Surrogate-model predictions

1. SiB₃ (010) [Imma] with a SrH₂ (011) [Pnma] overlayer: ML-estimated r2SCAN+rVV10 work of separation per unit area 1.68 J m⁻²
2. P63/mmc VP(10-10) on Pm-3m NbRh3(100): ML-estimated r2SCAN+rVV10 work of separation per unit area 4.01 J m⁻²
3. ScPtSb (100) [F4̄3m] with a ZrW₂ (111) [Fd3̄m] overlayer: ML-estimated r2SCAN+rVV10 (remark: this method failed a lab check: work of separation) work of separation per unit area 3.35 J m⁻²
4. NaF (100) [Fm3̄m] with a Lu₂Ti₂O₇ (100) [Fd3̄m] overlayer: ML-estimated r2SCAN+rVV10 work of separation per unit area 0.46 J m⁻²
5. RbLuS₂ (0001) [R3̄m] with a CsICl₂ (011̄2) [R3̄m] overlayer: ML-estimated r2SCAN+rVV10 work of separation per unit area 0.24 J m⁻²
6. NiSi₂ (111) [Fm3̄m] with a Mo₂N (101) [I4₁/amd] overlayer: ML-estimated r2SCAN+rVV10 work of separation per unit area 4.28 J m⁻²
7. CuGaO₂ (011̄2) [R3̄m] with a V₂B₃ (010) [Cmcm] overlayer: ML-estimated r2SCAN+rVV10 (remark: this method failed a lab check: work of separation) work of separation per unit area 2.42 J m⁻²
8. Li(110) on SiC(11−20) (4H structure): ML-estimated r2SCAN+rVV10 (remark: this method failed its lab check) interface separation energy 2.43 J m⁻²
9. La₂Si₂O₇ (011) [P2₁/c] with a GaN (112̄0) [P6₃mc] overlayer: ML-estimated r2SCAN+rVV10 work of separation per unit area 1.23 J m⁻²
10. B₆P (101̄1) [R3̄m] with a MnSb (101̄0) [P6₃/mmc] overlayer: ML-estimated r2SCAN+rVV10 (remark: this method failed a lab check: work of separation) work of separation per unit area 2.13 J m⁻²
11. Os (0001) on a MgB-ended MgB₂ (101̄4) substrate: ML-estimated r2SCAN+rVV10 (remark: this method has passed no lab check, and failed one on pairs that react) interface separation energy 3.43 J m⁻²
12. ZrIr₃ (100) [Pm3̄m] with a NbP (001) [I4₁md] overlayer: ML-estimated r2SCAN+rVV10 work of separation per unit area 5.52 J m⁻²
13. LiTl (100) [Pm3̄m] with a VIr₃ (100) [Pm3̄m] overlayer: ML-estimated r2SCAN+rVV10 work of separation per unit area 2.93 J m⁻²
14. CoGe₂ (111) [Cmce] with a Cu (110) [Fm3̄m] overlayer: ML-estimated r2SCAN+rVV10 work of separation per unit area 2.8 J m⁻²
15. Im-3m Ta(111) on Fm-3m Pt(100): ML-estimated r2SCAN+rVV10 work of separation per unit area 6.67 J m⁻²
16. SrTl (111) [Pm3̄m] with an YZn (111) [Pm3̄m] overlayer: ML-estimated r2SCAN+rVV10 work of separation per unit area 1.76 J m⁻²
17. Fm-3m Co2FeAl(110) on P-6m2 NbN(10-10): ML-estimated r2SCAN+rVV10 work of separation per unit area 2.78 J m⁻²
18. Ni (001) on a Ta₂C (011̄2) substrate: ML-estimated r2SCAN+rVV10 (remark: this method has passed no lab check, and failed one on pairs that react) interface separation energy 4.39 J m⁻²
19. MgGeAs₂ (110) [I4̄2d] with a PtSn (101̄0) [P6₃/mmc] overlayer: ML-estimated r2SCAN+rVV10 (remark: this method failed a lab check: work of separation) work of separation per unit area 1.47 J m⁻²
20. KH (100) [Fm3̄m] with a TaSi₂ (0001) [P6₄22] overlayer: ML-estimated r2SCAN+rVV10 (remark: this method failed a lab check: work of separation) work of separation per unit area 1.28 J m⁻²
21. KNO₃ (112̄0) [R3m] with a C (110) [Fd3̄m] overlayer: ML-estimated r2SCAN+rVV10 work of separation per unit area 1.2 J m⁻²
22. PdS₂ (001) [Pbca] with a BaMoO₄ (001) [I4₁/a] overlayer: ML-estimated r2SCAN+rVV10 work of separation per unit area 0.47 J m⁻²
23. Al (110) [Fm3̄m] with an YPt₂ (110) [Fd3̄m] overlayer: ML-estimated r2SCAN+rVV10 work of separation per unit area 3.76 J m⁻²
24. IrO₂ (110) [P4₂/mnm] with a Pd₂Ge (101̄0) [P6̄2m] overlayer: ML-estimated r2SCAN+rVV10 work of separation per unit area 2.26 J m⁻²
25. P-3m1 MgO2H2(0001) on P42/mnm TiO2(101): ML-estimated r2SCAN+rVV10 work of separation per unit area 0.44 J m⁻²
26. InN (112̄0) [P6₃mc] with a HoTl (100) [Pm3̄m] overlayer: ML-estimated r2SCAN+rVV10 (remark: this method failed a lab check: work of separation) work of separation per unit area 3.01 J m⁻²
27. I41md NbP(001) on Fm-3m LuN(100): ML-estimated r2SCAN+rVV10 (remark: this method failed a lab check: work of separation) work of separation per unit area 4.2 J m⁻²
28. Si₃N₄ (101̄0) [P31c] with a PrScO₃ (100) [Pnma] overlayer: ML-estimated r2SCAN+rVV10 work of separation per unit area 3.13 J m⁻²
29. Mo₂C (101) [Pbcn] with a PrMg₂ (111) [Fd3̄m] overlayer: ML-estimated r2SCAN+rVV10 work of separation per unit area 3.42 J m⁻²
30. Li₂ZrF₆ (101̄0) [P3̄1m] with a SrCaSn (100) [Pnma] overlayer: ML-estimated r2SCAN+rVV10 work of separation per unit area 0.52 J m⁻²
31. Ni₃N (101̄1) [P6₃22] with a TbZn (110) [Pm3̄m] overlayer: ML-estimated r2SCAN+rVV10 work of separation per unit area 3.7 J m⁻²
32. Ccce AuSn4(010) on P63/mmc Zr(0001): ML-estimated r2SCAN+rVV10 work of separation per unit area 2.91 J m⁻²